monoclinic CrN₄ScY₂ [P2/m, #10] was studied in ML-r2SCAN, where its stiffness coefficient c66 equals 149.6 GPa.
cubic B₆Cs [Pm3̄m, #221] was studied in ML-r2SCAN, where its E_coh equals 5.41 eV per atom.
Within ML-r2SCAN, LiK3(NO3)4 [R32] is found to have a mh* (ab plane) of 10.4 m_e.
rhombohedral Ba₃Cu₄Ru₈Zr [R3̄m, #166] was studied in ML-r2SCAN, where its Debye temperature θD equals 237 K.
Within ML-r2SCAN+rVV10, tetragonal As₄MnRb₆Si [I4̄2m, #121] is found to have a hole effective mass along the c axis of 4.7 m_e.
monoclinic CaCuGeS₃ [C2/m, #12] was studied in ML-r2SCAN, where its Debye sound velocity vD equals 2.78 km s⁻¹.
tetragonal Hf₂IrPt₃ [P4mm, #99] was studied in ML-r2SCAN, where its total DOS at the Fermi energy equals 0.454 per eV per atom.
Within ML-r2SCAN, Ba5Mg2Zn [Pbam] is found to have a K/G of 1.91.
Within ML-r2SCAN, MgGeN2 [Cmce] is found to have an electronic band gap at the r2SCAN level without SOC of 2.82 eV.
Within ML-r2SCAN, hexagonal Ag₃Ca₂Mg₆ [P6̄2m, #189] is found to have a density of 3.34 g/cc.
Within ML-r2SCAN+rVV10, an Ag (001) coating on YF₃ (111) (remark: this method failed a lab check) is found to have a work of adhesion (capped at twice the metal surface energy) of 0.51 J m⁻².
Within ML-r2SCAN shifted to the HSE06 gap, Ba3Ca3Re2CN9 [Cm] is found to have an Abbe number Vd of 10.5.
hexagonal BaBiPd [P6₃/mmc, #194] was studied in ML-r2SCAN+rVV10, where its longitudinal speed of sound equals 3.04 km s⁻¹.
Within ML-r2SCAN+rVV10, triclinic Cl₆PuRb₂ [P1̄, #2] is found to have a stiffness coefficient c66 of 6.5 GPa.
Ra4CuAsS3 [P63/mmc] was studied in ML-r2SCAN, where its stiffness coefficient c33 equals 73 GPa.
monoclinic F₈Sc₂V [C2/c, #15] was studied in ML-r2SCAN+U shifted to the HSE06 gap, where its predicted absorption onset relative to the band gap equals 0.109 eV.
Mg2TeS [I-43d] was studied in ML-r2SCAN+rVV10, where its specific heat capacity at constant volume cV (T = 298 K) equals 0.434 kJ/(kg K).
an Ag (111) coating on Sn-terminated Ti₂SnC (0001) was studied in ML-r2SCAN+rVV10 (remark: this method failed a lab check), where its contact angle (CA) equals 60 deg.
Within ML-r2SCAN, monoclinic Mg₁₂Ni₂Pd₃Pt₄Rh₆ [Cm, #8] is found to have an ε2^inter(2 eV) of 16.6.
monoclinic Cl₈Cs₂Hg₃ [C2/m, #12] was studied in ML-r2SCAN+rVV10 shifted to the HSE06 gap, where its direct-transition absorption coefficient α(589 nm) equals 0.0 per μm.
monoclinic Na₂O₇Si₃ [C2/c, #15] was studied in ML-r2SCAN, where its E_coh equals 5.80 eV per atom.
DyPt2Sb2 [P4/nmm] was studied in ML-r2SCAN, where its reflectivity at 633 nm equals 52.0 %.
Within ML-r2SCAN, Ta2SiAs [R-3m] is found to have a Debye temperature θD of 342 K.
Zn3Ga2Pd20Au15 [I4/mmm] was studied in ML-r2SCAN, where its ε2^inter(0.75 eV) equals 41.4.